Machine-learning estimates, not calculations

tetragonal Ta5Si3 (110)/rhombohedral PtTe (0001) stack
functional: ML-predicted r2SCAN+rVV10
ideal work of separation: 2.21 J/m²

P63/mmc RhTe(10-11) on Pnma CaH2(001)
functional: ML-predicted r2SCAN+rVV10
remark: this method failed a lab check: work of separation
ideal work of separation: 1.1 J/m²